NH4Ca(HCO2)Cl2 [C2/c]
functional: ML-r2SCAN+U+rVV10 and HSE06
electronic part of the relative permittivity (εel): 2.56

film of tetragonal AlInAs2(112) [zincblende (110)] on cubic GaAs(110)
functional: ML-r2SCAN+rVV10 with HSE06 band edges
Ev(film) - Ev(substrate): -0.22 eV

tetragonal cesium zinc hydride (Cs3ZnH5) [I4/mcm], Sr on the Cs site (Sr_Cs)
functional: ML-HSE06
remark: further charges may be stable
(0/1−) acceptor level above the valence band: 3.67 eV

amorphous germanium-arsenic-antimony-selenium (12 at.% Ge, 28 at.% As, 11 at.% Sb and 49 at.% Se)
functional: ML-HSE06
remark: a learned potential made the glass
predicted band gap Eg excluding band-tail states: 2.00 eV

amorphous La/Hf-doped Al2O3 (16 cation % La and 8 cation % Hf)
functional: ML-r2SCAN
remark: a learned potential made the glass
static dielectric constant ε0: 12.2

La2YAsO7 [Imma]
functional: ML-r2SCAN
effective mass of electrons: 0.64 m_0

amorphous Si26Al14O34.2N25.8
functional: ML-r2SCAN+rVV10
remark: a learned potential made the glass
elastic modulus (E): 164 GPa

interface between Co3Tl and a-HfO2
functional: ML-r2SCAN
remark: a learned potential made the glass
work of separation W_sep without relaxation: 0.40 J m-2

tetragonal Ta3B2(100)/α-SeO2(100)
functional: ML-r2SCAN+rVV10 with HSE06 band edges
remark: this method failed a lab check
φBn: 2.24 eV

amorphous germanium-antimony-tellurium-sulfur (6 at.% Ge, 26 at.% Sb, 61 at.% Te and 7 at.% S)
functional: ML-r2SCAN with HSE06's shift
remark: a learned potential made the glass; this method failed a lab check
predicted optical band gap (Tauc): 0.63 eV

tetragonal Sc2Rb2Sb2O [I4/mmm]
functional: ML-r2SCAN
B0: 30.6 GPa

monoclinic titania (TiO2) [C2/m], Al on the Ti site (Al_Ti), under the most favorable growth conditions for the defect
functional: ML-r2SCAN with HSE06 band edges
remark: further charges may be stable
energy of defect formation with the Fermi level at the gap centre: 0.66 eV